Predictions of a model fitted to DFT (not simulated directly)

We ran an ML model of a learned potential on Te0.33Se0.19Ge0.17Si0.17Ga0.14 glass and found that its volumetric mass density is 4.55 g/cm3.

When a neutral vacancy on the Ga sublattice in HfNb3Ga2N2 (No. 156) (Ga-rich chemical potentials) is calculated with ML-DFT-r2SCAN, the energy of formation is 2.14 eV.

We ran ML-DFT-r2SCAN on the (101) surface plane of TiPd6Ge (No. 123) and found that its work function is 4.55 eV.

When the (210) surface plane of SnTeO3 (No. 221) is calculated with ML-r2SCAN+rVV10, the work function is 4.41 eV.

When the GaAs (110)/ScAu interface is calculated with ML-r2SCAN with HSE06 band edges (remark: this method failed a lab check), the electron barrier height is 0.45 eV.

When Y2ScB3Te6 (No. 12) is calculated with ML-r2SCAN+rVV10, the plasma frequency is 0.80 eV.

When the (01-14) surface plane of YSi3O (No. 164) is calculated with ML-r2SCAN+U, the ionization potential is 4.32 eV.

We ran ML-DFT-HSE06 on a F-on-S substitution in ZnBa3S4 (No. 215) (remark: further charges may be stable) and found that its trap level Et − Ev (+1/0) is 2.78 eV.

We ran ML-DFT-r2SCAN on the (100) surface plane of Zn2SiSe4 (No. 61) and found that its ionization potential is 6.07 eV.

When Cs2NiO3 (Cmcm) is calculated with ML-DFT-HSE06, the estimated bandgap is 2.11 eV.

When Ta0.96Al0.04O2.46 glass is calculated with ML-r2SCAN+rVV10 (remark: a learned potential made the glass), the elastic modulus is 91 GPa.

When Zn3BeSe4 (No. 160) is calculated with ML-DFT-r2SCAN, the modulus of rigidity (G) is 33.9 GPa.

When Y6PdAs2Se3 (No. 12) is calculated with ML-DFT-PBEsol, the modulus of rigidity (G) is 42.9 GPa.

We ran ML-HSE06 on a learned potential's paths on V_O migration in PrBiO3 (No. 73) (ion charge: -2, path: the easiest) and found that its migration barrier is 0.61 eV.

We ran ML-r2SCAN+rVV10 on Te0.46Ge0.33In0.21 glass (remark: a learned potential made the glass) and found that its volumetric mass density is 5.72 g/cm3.

When Ba12AuTa7O32 (No. 1) is calculated with ML-DFT-HSE06, the estimated bandgap is 2.88 eV.